Estimates, from a fitted model

Table. ML-estimated thermal conductivity [W/(m K)].
CeFe4O12 | 4.67
Ni3Bi | 17.2
RhAl2 | 43.8
Nb4.77Zr0.2Te3.8 | 4.09
La6Sn6MoO24 | 2.87
ClBr | 1.24
cubic AgSb3 (Im-3, #204) | 11.7
Cd0.8Sr0.2F2 | 1.54